ML-HSE predicts that NaAsSeS (Cc) has a predicted minimum direct band gap of 1.78 eV.

ML-r2SCAN+rVV10 predicts that C$_2$F$_6$ClCuSe (P2$_1$/c) has a predicted minimum direct band gap of 2.13 eV.

ML-r2SCAN+U gives V2W2O11 (R-3m) a predicted minimum direct band gap of 1.67 eV.

ML-r2SCAN+U gives Zn2V2O7 (C2/c) a predicted minimum direct band gap of 2.92 eV.

ML-r2SCAN+rVV10 predicts that RbCsB$_2$Cl$_{10}$ (R3) has a predicted minimum direct band gap of 3.70 eV.

ML-r²SCAN predicts that MgGeAsP (I2$_1$2$_1$2$_1$) has a predicted minimum direct band gap of 1.60 eV.

ML-r²SCAN gives Y$_2$BaSi$_3$O$_{10}$ (P2$_1$/m) a predicted minimum direct band gap of 5.70 eV.

ML-r2SCAN+D4 gives As$_2$S$_2$O$_{11}$ (P-1) a predicted minimum direct band gap of 3.36 eV.